Machine-learning estimates, not calculations

formula	functional	remark	W_sep [J m-2]
I4/mcm Ta₅Ge₃(101)/Cmc2₁ Ge₂ON₂(100) interface	ML-estimated r2SCAN+rVV10	this method failed a lab check: work of separation	3.51
F-43m LuNiSb(110) on Fd-3m Lu2Sn2O7(110)	ML-estimated r2SCAN+rVV10	-	1.92
Pm3̄m LaB₆(111)/P6₃/mmc NbSe₂(0001) interface	ML-estimated r2SCAN+rVV10	-	0.87
P6222 TaGe2(0001) on P4/nmm Ta2Se(001)	ML-estimated r2SCAN+rVV10	-	0.89